ML-r2SCAN predicts that the Pd-Au-Hf compound Pd2Au6Hf (space group C2/m) has an interband ε2 (3 eV) of 13.5. ML-HSE06 predicts that the (100) surface of tellurium trioxide (TeO3) (space group P4/ncc) (from the bulk band edges) has an electron affinity of 7.76 eV.